# Learned estimates of DFT results (not first-principles results)

According to ML-r2SCAN+U, MgFeV(PO$_{4}$)$_{2}$H$_{2}$ (space group P1) has a predicted band gap of 1.89 eV. According to ML-DFT-r2SCAN, Sc$_{2}$ZrRu$_{3}$Zn$_{3}$ (space group Amm2) has a shear modulus of 51 GPa.